ML-r2SCAN+rVV10 predicts that I4/mcm Mo2B(001) on Pmn21 Cu2CdSiS4(010) (remark: this method failed a lab check) has a work of separation of 2.31 J/m². ML-r2SCAN+rVV10 gives double-layer TaFeSe₃ (remark: this method failed a lab check) a work of separation of 0.314 J/m². ML-DFT-r2SCAN predicts that Al₃MnPa₃PuN₄ (Cmcm, No. 63) has a predicted band gap of 0.00 eV. ML-HSE06+SOC predicts that the In₀.₉₃₇₅Ga₀.₀₆₂₅As₀.₁₂₅P₀.₈₇₅/Al₀.₄₃₇₅Ga₀.₅₆₂₅As₀.₇₅Sb₀.₂₅ interface (substrate: InP(110)) (remark: this method failed a lab check) has an electron barrier from the first layer into the second of 0.37 eV. ML-DFT-r2SCAN gives a dilute solid solution of iron in Ru (P6₃/mmc, No. 194) a heat of solution from its element of 0.42 eV. ML-HSE06+SOC predicts that In0.375Al0.625As/AlAs0.4375Sb0.5625 on In0.27Ga0.73As(001) (remark: this method failed a lab check) has a hole barrier from the first layer into the second of -0.49 eV. ML-DFT-r2SCAN predicts that PtRu₂Zr₃ (P4/mmm, No. 123) has a plasma frequency of 4.92 eV. ML-DFT-r2SCAN predicts that gallium in copper at 450 K has a free energy of segregation to grain boundaries of -0.23 eV. ML-DFT-r2SCAN gives Ti₆ZnN₄ (I4/m, No. 87) a plasma frequency of 2.87 eV. ML-DFT-r2SCAN predicts that Mn₂SiB₄O₁₀ (P1̄, No. 2) has a static dielectric constant of 9.4. ML-r2SCAN+rVV10 gives 90.7TeO₂-9.3Nb₂O₅ glass (mol%) (remark: a learned potential made the glass) a Young's modulus of 50.5 GPa. ML-r2SCAN+rVV10 with HSE06 band edges predicts that Ni₂Ge(001) on K₃Bi(101̄1) (remark: this method failed a lab check) has an electron barrier of -0.30 eV.